Surrogate-model predictions

{"compound": "anatase O2Ti", "space_group": "I4_1/amd", "system": "(Cu_i–Ga_O) defect complex", "method": "ML-estimated hybrid DFT (HSE06)", "remark": "shallow levels aren't counted", "transition level above valence band (+7/+6) [eV]": 1.33}
{"compound": "wurtzite GaN", "space_group": "P6_3mc", "system": "(O_i–Be_Ga) defect complex", "method": "estimated hybrid DFT (HSE06)", "remark": "shallow levels aren't counted", "transition level above valence band (0/-1) [eV]": 1.11}
{"compound": "alpha-Al2O3", "space_group": "R-3c", "system": "P on O's site next to interstitial Ni", "method": "ML-hybrid DFT (HSE06)", "remark": "shallow levels aren't counted", "transition level above valence band (0/-1) [eV]": 5.13}
{"compound": "4H-CSi", "system": "(V_Si–P_C) defect complex", "method": "surrogate hybrid DFT (HSE06)", "remark": "shallow levels aren't counted", "transition level above valence band (-2/-3) [eV]": 2.78}
{"compound": "monoclinic HfO2", "space_group": "P2_1/c", "system": "(Cr_i–In_Hf) defect complex", "method": "surrogate hybrid DFT (HSE06)", "remark": "shallow levels aren't counted", "transition level above valence band (-1/-2) [eV]": 5.07}
{"compound": "quartz (O2Si)", "space_group": "P3_221", "system": "(V_Si–Re_Si) defect complex", "method": "surrogate hybrid DFT (HSE06)", "remark": "shallow levels aren't counted", "transition level above valence band (-1/-2) [eV]": 5.2}
{"compound": "cubic InP", "space_group": "F-43m", "system": "(Mo_In–Fe_In) defect complex", "method": "surrogate hybrid DFT (HSE06)", "remark": "shallow levels aren't counted", "transition level above valence band (+1/0) [eV]": 0.72}
{"compound": "wurtzite AlN", "space_group": "P6_3mc", "system": "(C_Al–Be_Al) defect complex", "method": "ML-predicted hybrid DFT (HSE06)", "remark": "shallow levels aren't counted", "transition level above valence band (+1/0) [eV]": 1.04}
{"compound": "monoclinic HfO4Zr", "space_group": "Pc", "system": "(Re_Zr–Mg_Zr) defect complex, ordered alloy phase", "method": "ML-estimated hybrid DFT (HSE06)", "remark": "shallow levels aren't counted", "transition level above valence band (+3/+1) [eV]": 0.68}
{"compound": "monoclinic O2Zr", "space_group": "P2_1/c", "system": "(Fe_Zr–Ba_Zr) defect complex", "method": "surrogate hybrid DFT (HSE06)", "remark": "shallow levels aren't counted", "transition level above valence band (+1/0) [eV]": 0.7}
{"compound": "rutile SnO2", "space_group": "P42/mnm", "system": "Be on Sn's site next to interstitial Ni", "method": "surrogate hybrid DFT (HSE06)", "remark": "shallow levels aren't counted", "transition level above valence band (+2/+1) [eV]": 0.49}